{"formula": "BiCaNaF6", "sg": "P3, No. 143", "xc": "ML-r2SCAN", "bulk modulus [GPa]": 79}
{"formula": "BeSr7K8P8", "sg": "F-43m, No. 216", "xc": "ML-r2SCAN", "bulk modulus [GPa]": 27}
{"formula": "Be5Si10B6Sb4", "sg": "I-42d", "xc": "ML-r2SCAN", "bulk modulus [GPa]": 108}
{"formula": "AuRh2Ni8Y", "sg": "P-3m1, No. 164", "xc": "ML-r2SCAN", "bulk modulus [GPa]": 178}
{"formula": "CsAlO2", "sg": "I-42d", "xc": "ML-r2SCAN", "bulk modulus [GPa]": 78}
{"formula": "RhLa6Te8", "sg": "Fm-3m, No. 225", "xc": "ML-r2SCAN+rVV10", "bulk modulus [GPa]": 49}
{"formula": "RaRb3TeHCl2", "sg": "P-1, No. 2", "xc": "ML-r2SCAN+rVV10", "bulk modulus [GPa]": 17}
{"formula": "Ni2(Cu2O4)(SeO3)2·4H2O", "sg": "P-1, No. 2", "xc": "ML-r2SCAN+rVV10", "bulk modulus [GPa]": 63}
{"formula": "Sn3La5Ba", "sg": "P63/mcm, No. 193", "xc": "ML-r2SCAN", "bulk modulus [GPa]": 42}
{"formula": "Hf2Nb2N3", "sg": "C2/m", "xc": "ML-r2SCAN+rVV10", "bulk modulus [GPa]": 256}
{"formula": "Sm3ThN4", "sg": "R-3m", "xc": "ML-r2SCAN", "bulk modulus [GPa]": 163}
{"formula": "CrN3Co4", "sg": "R-3m, No. 166", "xc": "ML-r2SCAN", "bulk modulus [GPa]": 220}
{"formula": "C18H20", "sg": "P21/c, No. 14", "xc": "ML-r2SCAN+rVV10", "bulk modulus [GPa]": 11}
{"formula": "Y2MnCuGe2C", "sg": "Cm", "xc": "ML-r2SCAN", "bulk modulus [GPa]": 101}
{"formula": "Al2MgCS2", "sg": "P-3m1, No. 164", "xc": "ML-r2SCAN+rVV10", "bulk modulus [GPa]": 80}
{"formula": "Rh15Li", "sg": "P-6m2, No. 187", "xc": "ML-r2SCAN", "bulk modulus [GPa]": 253}